Machine-learning estimates, not calculations

crystal	theory	remark	work of separation [J/m²]
Immm CsO(011) on P42/mmc PtS(001)	ML-predicted r2SCAN+rVV10	-	0.41
Im-3m Cr(111) on C2/c Bi2Se3O10(100)	ML-predicted r2SCAN+rVV10	this method failed a lab check: work of separation	4.25
Fm-3m Rb2TeCl6(110) on I4/mmm Ba2ZrS4(001)	ML-predicted r2SCAN+rVV10	-	0.23
Cd(10-10) on top of rhombohedral LaAlO<sub>3</sub>(10-11)	ML-predicted r2SCAN+rVV10	this method failed a lab check: work of separation	0.72
SrSnO<sub>3</sub>(010) on top of LiF(100)	ML-predicted r2SCAN+rVV10	-	1.11
PdSi(011) on top of Ba<sub>2</sub>PbO<sub>4</sub>(110)	ML-predicted r2SCAN+rVV10	this method failed a lab check: work of separation	2.14
HfH<sub>2</sub>(101) on top of HfSi<sub>2</sub>(021)	ML-predicted r2SCAN+rVV10	-	2.11
P-3m1 TiTe2(0001) on I41/amd YPO4(110)	ML-predicted r2SCAN+rVV10	this method failed a lab check: work of separation	0.23
ThRh<sub>3</sub>(100) on top of TiB<sub>2</sub>(10-11)	ML-predicted r2SCAN+rVV10	-	5.13
P3221 SiO2(01-11) on Pm-3m RbAu(110)	ML-predicted r2SCAN+rVV10	-	1.24
MgAg(110) on top of Fe<sub>3</sub>Al<sub>2</sub>Si<sub>4</sub>(010)	ML-predicted r2SCAN+rVV10	-	2.07
Fm-3m Pd(110) on C2/m As2Te3(100)	ML-predicted r2SCAN+rVV10	this method failed a lab check: work of separation	2.41
I-42d AgAlS2(101) on R-3m SrCN2(01-12)	ML-predicted r2SCAN+rVV10	-	0.8
AlP(100) on top of SrMoO<sub>4</sub>(001)	ML-predicted r2SCAN+rVV10	-	1.38
Pb(001) deposited on Sr-terminated orthorhombic perovskite-structured SrZrO<sub>3</sub>(101)	ML-predicted r2SCAN+rVV10	this method failed a lab check: a work of adhesion's change between two substrates	0.6
Ta<sub>2</sub>C(0001) on top of hexagonal CdS(0001)B	ML-predicted r2SCAN+rVV10	this method failed a lab check: work of separation	3.17
TaO<sub>2</sub>(100) on top of Hf(10-11)	ML-predicted r2SCAN+rVV10	-	2.94
VH<sub>2</sub>(110) on top of Sc<sub>2</sub>Te<sub>3</sub>(001)	ML-predicted r2SCAN+rVV10	this method failed a lab check: work of separation	1.25
Nb<sub>3</sub>Te(100) on top of SrTiN<sub>2</sub>(001)	ML-predicted r2SCAN+rVV10	this method failed a lab check: work of separation	1.8
Im-3m K(111) on Pm-3n Nb3Sn(100)	ML-predicted r2SCAN+rVV10	-	1.04
Fm-3m Pd(111) on Fm-3m ErAs(100)	ML-predicted r2SCAN+rVV10	-	2.81
Cmcm TiSi2(021) on P-43m Cu3VS4(110)	ML-predicted r2SCAN+rVV10	this method failed a lab check: work of separation	1.24
Mo(110) deposited on TiO<sub>2</sub>(101) (rutile type)	ML-predicted r2SCAN+rVV10	this method failed a lab check: a work of adhesion's change between two substrates	2.5
P63/mmc Zn(0001) on Fm-3m ScSe(100)	ML-predicted r2SCAN+rVV10	-	1.01
TiAl<sub>3</sub>(001) on top of Cs(100)	ML-predicted r2SCAN+rVV10	-	0.69
Fm-3m BaF2(111) on P-6m2 GaSe(0001)	ML-predicted r2SCAN+rVV10	-	0.22
LaS(100) on top of Pb<sub>2</sub>ZrTiO<sub>6</sub>(110) [perovskite (100)]	ML-predicted r2SCAN+rVV10	this method failed a lab check: work of separation	2.37
Ti<sub>3</sub>SiC<sub>2</sub>(0001) on top of CaIn<sub>2</sub>P<sub>2</sub>(0001)	ML-predicted r2SCAN+rVV10	this method failed a lab check: work of separation	2.87
ZrB<sub>2</sub>(10-11) on top of NaCl(110)	ML-predicted r2SCAN+rVV10	this method failed a lab check: work of separation	0.73
Cu<sub>3</sub>Au(111) on top of MgMoN<sub>2</sub>(10-10)	ML-predicted r2SCAN+rVV10	this method failed a lab check: work of separation	1.69
ZrGe(001) on top of LiGa(111)	ML-predicted r2SCAN+rVV10	-	1.38
Ta<sub>2</sub>N(0001) on top of TiSe<sub>2</sub>(0001)	ML-predicted r2SCAN+rVV10	-	2.42